# Properties predicted by machine learning for real and hypothetical materials (not first-principles results)

## Sc4PtMn in F-43m
ML-r²SCAN, from the Fermi surface results
mean plasma frequency: 1.15 eV

## Sc3Te4 in I-43d
ML-r²SCAN, quasi-harmonic to first order results
mean linear thermal expansion at 300 K by r2SCAN: 19.4 10⁻⁶/K

## Mg2Be2NiO5 in P1
ML-HSE06 results
electronic permittivity: 3.19

## LiScSe2 in Fd-3m
ML-r²SCAN+rVV10 results
energy of formation: -1.84 eV/atom